Estimates for ideal, clean interfaces

| formula | theory | remark | result |
|---|---|---|---|
| Pt2Te3(0001)/CuBr(110) | ML-r2SCAN+rVV10 | this method failed a lab check: work of separation | interface separation energy 0.23 J m-2 |
| MgO2H2(0001)/KAuO2(001) | ML-r2SCAN+rVV10 | - | interface separation energy 0.26 J m-2 |
| Fm-3m Ag(100) on P42/mnm SnO2(100) | ML-r2SCAN+rVV10 | this method failed a lab check: work of separation | interface separation energy 0.94 J m-2 |
| Fd-3m YPt2(110) on R-3m Ca2PI(10-14) | ML-r2SCAN+rVV10 | this method failed a lab check: work of separation | interface separation energy 1.56 J m-2 |
| Pd2B(010)/1T'-MoTe2(001) | ML-r2SCAN+rVV10 | - | interface separation energy 1.08 J m-2 |
| P4/mmm TiAl(101) on I-42d AgInSe2(101) | ML-r2SCAN+rVV10 | this method failed a lab check: work of separation | interface separation energy 1.9 J m-2 |
| NbAu2(11-20)/Au(111) | ML-r2SCAN+rVV10 | - | interface separation energy 2.98 J m-2 |
| K2Se3(010)/KBr(100) | ML-r2SCAN+rVV10 | - | interface separation energy 0.29 J m-2 |
| P-3m1 Pr2O2S(01-11) on Fm-3m RbF(100) | ML-r2SCAN+rVV10 | - | interface separation energy 0.53 J m-2 |
| AlTi4N3(0001)/ferroelectric orthorhombic HfO2(100) | ML-r2SCAN+rVV10 | this method failed a lab check: work of separation | interface separation energy 2.92 J m-2 |
| P63/mmc Re(0001) on R-3m CuCrO2(1-102) | ML-r2SCAN+rVV10 | this method failed a lab check: work of separation | interface separation energy 1.79 J m-2 |
| Mo2N(100)/ZrW2(110) | ML-r2SCAN+rVV10 | - | interface separation energy 4.3 J m-2 |
| R-3m NaScO2(0001) on Fm-3m KCl(100) | ML-r2SCAN+rVV10 | - | interface separation energy 0.47 J m-2 |
| La10Si8O3(10-10)/SnO2(100) | ML-r2SCAN+rVV10 | this method failed a lab check: work of separation | interface separation energy 2.29 J m-2 |
| Fm-3m ZrN(100) on Pm-3m NdHg(111) | ML-r2SCAN+rVV10 | - | interface separation energy 1.57 J m-2 |
| CuTe(001)/Ti9Se2(010) | ML-r2SCAN+rVV10 | - | interface separation energy 1.12 J m-2 |
| V(100)/Hf5Te4(110) | ML-r2SCAN+rVV10 | - | interface separation energy 2.09 J m-2 |
| P63/mmc Ti3Al(0001) on Pm-3m VTc(111) | ML-r2SCAN+rVV10 | - | interface separation energy 4.8 J m-2 |
| Fm-3m Co2FeAl(111) on P41212 TeO2(110) | ML-r2SCAN+rVV10 | this method failed a lab check: work of separation | interface separation energy 2.66 J m-2 |
| Gd3NbO7(010)/Ag2O(100) | ML-r2SCAN+rVV10 | - | interface separation energy 1.65 J m-2 |
| NbB(001)/CuS(0001) | ML-r2SCAN+rVV10 | - | interface separation energy 2.86 J m-2 |
| Bi2Ru2O7(111)/PbF2(111) | ML-r2SCAN+rVV10 | this method failed a lab check: work of separation | interface separation energy 0.91 J m-2 |
| RhTe(10-11)/IrGe(001) | ML-r2SCAN+rVV10 | - | interface separation energy 2.34 J m-2 |
| PtGeSe(010)/tetragonal HfO2(101) | ML-r2SCAN+rVV10 | - | interface separation energy 0.55 J m-2 |
| CaAg(001)/Ge(111) | ML-r2SCAN+rVV10 | this method failed a lab check: work of separation | interface separation energy 1.99 J m-2 |
| PbTe(110)/In4Te3(010) | ML-r2SCAN+rVV10 | - | interface separation energy 0.43 J m-2 |
| SrHg(111)/Hf(10-11) | ML-r2SCAN+rVV10 | - | interface separation energy 2.07 J m-2 |
| FePt(001)/GaAs(111)B | ML-r2SCAN+rVV10 | this method failed a lab check: work of separation | interface separation energy 3.03 J m-2 |
| Mo2B(101)/NbIr(110) | ML-r2SCAN+rVV10 | - | interface separation energy 5.55 J m-2 |
| Pb(111) on O-ended PtCoO2(01−11) (delafossite structure) | ML-r2SCAN+rVV10 | this method has passed no lab check, and failed one on pairs that react | work of interfacial separation per unit area 1.65 J m-2 |
| FePt(001)/Si(100) | ML-r2SCAN+rVV10 | this method failed a lab check: work of separation | interface separation energy 4.88 J m-2 |
| Fe(100)/Hf5Ge3(10-10) | ML-r2SCAN+rVV10 | - | interface separation energy 3.93 J m-2 |